Surrogate-model predictions

estimated r²SCAN+rVV10 predicts that P63/mmc Ti2GaC(0001) on Fm-3m mercuric fluoride (110) (remark: this method failed a lab check: work of separation) has a work of separation of 6.39 J/m2.
estimated r²SCAN+rVV10 predicts that Pnma NdRhO3(001) on Pm-3m potassium tantalate (110) has a work of separation of 2.64 J/m2.
estimated r²SCAN+rVV10 predicts that Pm-3m YPd3(100) on P63/mmc vanadium phosphide (10-10) has a work of separation of 3.07 J/m2.
estimated r²SCAN+rVV10 predicts that Fm-3m yttrium dihydride (110) on Fm-3m potassium chloride (100) (remark: this method failed a lab check: work of separation) has a work of separation of 0.42 J/m2.